Estimates, from a fitted model

For each compound: ML-estimated fusion temperature [K]; ML-estimated bulk modulus [gigapascals]; ML-estimated formation enthalpy [eV atom⁻¹]
AgP2AuF14 412, 15.1, -2.16
KTmCoTe3 1225, 23.7, -1.00
SiCrCo2 1768, 228, -0.35
Rb5Tl2Se3N3O5 669, 20.8, -0.88
RbSbO2 937, 26.0, -1.65
Ba3PCl3 1380, 29.0, -2.32
AlCu2 1187, 123, -0.21
Hf2Al5 1802, 113, -0.43